## interface between YCu2 and silicon(110), with Be segregated at the interface
ML-r2SCAN results
interfacial energy: 0.0 J m⁻²

## PrVO4 [P21/c], at 300 K
ML-r2SCAN results
k_L (no isotope scattering): 2.4 W/(m K)

## C14H18BrNO4S [P21]
ML-r2SCAN results
predicted bandgap energy: 4.2 eV

## In2Mg2Se5 [P-3m1]
ML-HSE06 results
predicted bandgap energy: 1.4 eV